Estimates from a network trained on simulations (not simulated directly)

the InGaP (In content 50%)/In0.125Al0.875As0.9375Sb0.0625 heterojunction on InP(001) was studied in ML-HSE06 with spin–orbit coupling (remark: this method failed a lab check), where its VBM of the first layer relative to the second layer equals 0.01 eV.
Within ML-HSE06 with spin–orbit coupling, CdSe/Hg0.3125Cd0.6875Se on InP(001) (remark: this method failed a lab check) is found to have a VBM of the first layer relative to the second layer of -0.20 eV.